Surrogate-model predictions

rhombohedral LaAlO3 in R-3c, Fe at a site normally held by Al as a nearest neighbour of one Ti atom in place of a host Al atom by ML-estimated HSE06 => binding energy of the 0 complex 0.31 eV
4H-SiC in P63mc, Pt_C-V_C pair by ML-HSE06 => reaction energy gain for Pt_C(+1) + v_C(+2) → Pt_C–v_C(+3) 0.86 eV
zinc-blende CdTe, Ge on Cd's site next to P on Te's site by ML-predicted HSE06 => binding energy (positive if they attract) (Ge_Cd(+2) + P_Te(-1) → Ge_Cd–P_Te(+1)) 0.91 eV
bulk 2H-WSe2, first-neighbour pair formed by an interstitial F atom and one Mo atom in place of a host W atom by ML-HSE06 => binding energy for E_F pinned at mid-gap -0.08 eV
rutile GeO2 in P42/mnm, nearest-neighbour pair of an interstitial Mn atom and interstitial Mn by surrogate HSE06 => Fermi-level-dependent binding energy at the conduction band's bottom 1.28 eV
Hf0.5Zr0.5O2 in hafnia's polar orthorhombic form, with Hf and Zr in alternate (001) planes, Co interstitial adjacent to one Fe atom in place of a host Hf atom by ML-HSE06 => binding energy (positive if they attract) (Fe_Hf(0) + Co_i(+4) → Fe_Hf–Co_i(+4)) 0.61 eV
wurtzite AlN in P63mc, Ge in place of one Al atom paired with Ta replacing an Al atom by ML-predicted HSE06 => pair binding energy (Ge_Al(+1) + Ta_Al(+2) → Ge_Al–Ta_Al(+3)) -1.07 eV
tetragonal SrTiO3, Cl_O substitution next to Ge at a Ti site by ML-HSE06 => association energy for Cl_O(+1) + Ge_Ti(0) → Cl_O–Ge_Ti(+1) 0.06 eV
wurtzite GaN, Zn_Ga-Ni_i pair by ML-HSE06 => binding energy (attraction positive) for Zn_Ga(-1) + Ni_i(0) → Zn_Ga–Ni_i(-1) 0.34 eV
zinc-blende GaAs in F-43m, Sb_Ga-V_As pair by surrogate HSE06 => association energy for Sb_Ga(+2) + v_As(-1) + e⁻ → Sb_Ga–v_As(0) 1.84 eV
zinc-blende GaP, Hf on Ga's site next to Si on Ga's site by ML-predicted HSE06 => binding energy (positive if they attract) (Hf_Ga(+1) + Si_Ga(+1) → Hf_Ga–Si_Ga(+2)) -0.31 eV
diamond cubic Si in Fd-3m, nearest-neighbor pair of Ga in place of one Si atom and Al at a Si site by estimated HSE06 => pair binding energy at total charge -1 0.19 eV